# Learned estimates of DFT results for real and hypothetical materials

P-3m1 SiTe2(01-11) on Pnma SrHfO3(010) by ML-r2SCAN+rVV10 with HSE06 band edges (remark: this method failed a lab check) → hole barrier 2.50 eV
tetragonal V$_{3}$S(110)/monoclinic Ta$_{2}$O$_{5}$(100) stack, coincidence cell 2 by ML-r2SCAN+rVV10 with HSE06 band edges (remark: this method failed a lab check) → hole barrier 4.19 eV
cubic NbC(100)/rhombohedral CaPdF$_{6}$(01-12) stack by ML-r2SCAN+rVV10 with HSE06 band edges (remark: this method failed a lab check) → hole barrier 3.52 eV
orthorhombic Cu$_{3}$Sn(001)/rhombohedral BaTiO$_{3}$(11-20) stack by ML-r2SCAN+rVV10 with HSE06 band edges (remark: this method failed a lab check) → hole barrier 3.35 eV
cubic LaPb$_{3}$(100)/orthorhombic Cu$_{2}$ZnSiS$_{4}$(110) stack by ML-r2SCAN+rVV10 with HSE06 band edges (remark: this method failed a lab check) → hole barrier 1.67 eV
monoclinic CuAl(11-2)/orthorhombic GeS(100) stack by ML-r2SCAN+rVV10 with HSE06 band edges (remark: this method failed a lab check) → hole barrier 0.95 eV
cubic ScSe(100)/hexagonal CdSe(10-10) stack, coincidence cell 4 by ML-r2SCAN+rVV10 with HSE06 band edges (remark: this method failed a lab check) → hole barrier 1.75 eV
hexagonal Be(0001)/orthorhombic GdAlO$_{3}$(110) stack by ML-r2SCAN+rVV10 with HSE06 band edges (remark: this method failed a lab check; 4f levels left out) → hole barrier 4.15 eV
Fm-3m Pt(110) on R-3m Bi2Te2Se(0001) by ML-r2SCAN+rVV10 with HSE06 band edges (remark: this method failed a lab check) → hole barrier 0.71 eV
hexagonal NbSe$_{2}$(0001)/orthorhombic Si$_{2}$CN$_{4}$(100) stack by ML-r2SCAN+rVV10 with HSE06 band edges (remark: this method failed a lab check) → hole barrier 1.94 eV
hexagonal Ru(10-11)/tetragonal CuPN$_{2}$(110) stack by ML-r2SCAN+rVV10 with HSE06 band edges (remark: this method failed a lab check) → hole barrier 1.36 eV
I4/mcm Cr5B3(112) on Pnma SrY2O4(101) by ML-r2SCAN+rVV10 with HSE06 band edges (remark: this method failed a lab check) → hole barrier 3.74 eV